titanium monosilicide (110) deposited on lead telluride (110) by ML-r²SCAN+rVV10 (remark: this method failed a lab check) => work of separation 1.14 J/m²
Pm-3m ZrIr3(110) on P-4m2 CdZnTe2(001) [zincblende (100)] by ML-r²SCAN+rVV10 with HSE06 band edges (remark: this method failed a lab check) => electron barrier 0.95 eV
Ti3La2Ga3 (space group P4/mmm) by ML-r²SCAN => shear modulus 41.1 GPa
KAgTeI6 (space group P312) by ML-r²SCAN+rVV10 => mean electron effective mass 0.88 m_e
monoclinic molybdenum dioxide (010) deposited on strontium fluoride (110), fit 3 by ML-r²SCAN+rVV10 (remark: this method failed a lab check) => work of separation 0.42 J/m²
Be27PoS26 (space group P1) by ML-r²SCAN+D4 => bulk modulus 94 GPa
La12Sc5Al (space group Immm) by ML-r²SCAN => plasma frequency 1.91 eV
NbGa3 on InP(001) by ML-r²SCAN => interface energy 0.93 J/m²
Ba2PbHf2O7 (space group P4/nmm) by ML-PBEsol+U => static dielectric constant 55.0
Pu3US6 (space group #182) by ML-HSE06 => predicted band gap 0.44 eV
Cr (space group Im-3m), dilute Rh solute by ML-r²SCAN => heat of solution from its element 0.19 eV
indium phosphide/In0.625Al0.1875Ga0.1875As interface, pseudomorphic on InP(110) by ML-HSE06 + spin-orbit coupling (remark: this method failed a lab check) => electron barrier from the first layer into the second -0.13 eV
Fr2Rb2Co3Pd3Se4S4 (space group P21/c) by ML-r²SCAN+rVV10 => mean electron effective mass 3.8 m_e
CaCuNi3Sn4 (space group #12) by ML-r²SCAN => phonon-limited resistivity at 300 K 16.5 μΩ cm
amorphous Ta10Se90 by ML-r²SCAN with HSE06's shift (remark: a learned potential made the glass; this method failed a lab check) => predicted Tauc gap 1.41 eV
Hf4CoC2 (space group #63), C vacancy migration, path: the easiest by ML-r²SCAN on a learned potential's paths => migration barrier 3.28 eV